Estimated by a model fitted to DFT

| compound | functional | remark | W$_{sep}$ [J m⁻²] |
|---|---|---|---|
| film of α-Ti$_{2}$Se(100) on hexagonal CaIn$_{2}$P$_{2}$(0001) | ML-estimated r2SCAN+rVV10 | this method failed a lab check: work of separation | 2 |
| Be(0001) on top of Ru-terminated caesium chloride-type RuSi(111) | ML-estimated r2SCAN+rVV10 | this method has passed no lab check, and failed one on pairs that react | 3.8 |